Estimates from a network trained on simulations for possibly hypothetical materials:

SPd2BiSb (P21/m) was studied in ML-r2SCAN meta-GGA, where its R(633 nm) equals 53.9 %. orthorhombic indium selenide In5Se (#65) was studied in ML-r2SCAN meta-GGA, where its R(633 nm) equals 71.8 %. monoclinic intermetallic NbIr (#11) was studied in ML-r2SCAN meta-GGA, where its R(633 nm) equals 55.3 %. hexagonal intermetallic YbIrSn (#189) was studied in ML-r2SCAN meta-GGA, where its R(633 nm) equals 52.7 %. Within ML-r2SCAN meta-GGA, tetragonal intermetallic Re2ZnAl (#99) is found to have a R(633 nm) of 50.4 %. Within ML-r2SCAN meta-GGA, orthorhombic hafnium manganese indium oxide Hf9Mn6In5O5 (#20) is found to have a R(633 nm) of 50.3 %. Within ML-r2SCAN meta-GGA, orthorhombic zirconium palladium hydride ZrPdH (#63) is found to have a R(633 nm) of 50.2 %. Within ML-r2SCAN meta-GGA, tetragonal intermetallic NiZnAl4 (#123) is found to have a R(633 nm) of 40.0 %. Within ML-r2SCAN meta-GGA, tetragonal intermetallic Hf12TaIn3 (#107) is found to have a R(633 nm) of 57.5 %. orthorhombic intermetallic SrAg7Pd5 (#44) was studied in ML-r2SCAN meta-GGA, where its R(633 nm) equals 58.6 %. La2MgAu4Zn3 (P-4m2) was studied in ML-r2SCAN meta-GGA, where its R(633 nm) equals 66.6 %. Within ML-r2SCAN meta-GGA, orthorhombic zirconium aluminum silicide Zr2Al5Si3 (#72) is found to have a R(633 nm) of 59.2 %. Within ML-r2SCAN meta-GGA, PrEuGe2Ir2 (P1) is found to have a R(633 nm) of 47.7 %. monoclinic yttrium gold tin germanide Y3Au9Sn3Ge2 (#8) was studied in ML-r2SCAN meta-GGA, where its R(633 nm) equals 60.7 %. Within ML-r2SCAN meta-GGA, orthorhombic nickel tungsten silicide NiWSi2 (#26) is found to have a R(633 nm) of 48.4 %. Within ML-r2SCAN meta-GGA, rhombohedral intermetallic ZnCuPd2 (#160) is found to have a R(633 nm) of 62.2 %. Within ML-r2SCAN meta-GGA, hexagonal C2GaHf4Si (#187) is found to have a R(633 nm) of 52.4 %. tetragonal intermetallic ScHf4Rh5 (#123) was studied in ML-r2SCAN meta-GGA, where its R(633 nm) equals 50.7 %. hexagonal strontium manganese phosphide Sr2Mn12P7 (#174) was studied in ML-r²SCAN+rVV10, where its R(633 nm) equals 47.0 %. orthorhombic lithium barium antimonide Li4Ba3Sb4 (#71) was studied in ML-r²SCAN+rVV10, where its R(633 nm) equals 33.9 %. trigonal Ba3Ga6Ge7Ta2Zr3 (#164) was studied in ML-r2SCAN meta-GGA, where its R(633 nm) equals 49.0 %. Pd6SeSb2 (P-62m) was studied in ML-r2SCAN meta-GGA, where its R(633 nm) equals 55.6 %. Within ML-r2SCAN meta-GGA, orthorhombic intermetallic Mg4Al8Cu3 (#60) is found to have a R(633 nm) of 75.1 %. tetragonal intermetallic BaAl4Pt6 (#121) was studied in ML-r2SCAN meta-GGA, where its R(633 nm) equals 56.8 %. tetragonal intermetallic TaZn6Sn (#123) was studied in ML-r2SCAN meta-GGA, where its R(633 nm) equals 56.3 %. Within ML-r2SCAN meta-GGA, cubic chromium sulfide CrS3 (#221) is found to have a R(633 nm) of 41.3 %. Within ML-r2SCAN meta-GGA, monoclinic intermetallic Sc8Au2Sn (#12) is found to have a R(633 nm) of 52.9 %. orthorhombic intermetallic Ba5CaMg6 (#71) was studied in ML-r2SCAN meta-GGA, where its R(633 nm) equals 49.7 %. orthorhombic Ga14Ge2Ru7Sm7Th (#63) was studied in ML-r2SCAN meta-GGA, where its R(633 nm) equals 52.3 %. monoclinic AuCr2N7NiTi3 (#7) was studied in ML-r2SCAN meta-GGA, where its R(633 nm) equals 43.3 %. monoclinic intermetallic SrMg5Ir2 (#8) was studied in ML-r2SCAN meta-GGA, where its R(633 nm) equals 60.0 %. Within ML-r2SCAN meta-GGA, orthorhombic intermetallic ScSn (#63) is found to have a R(633 nm) of 45.7 %.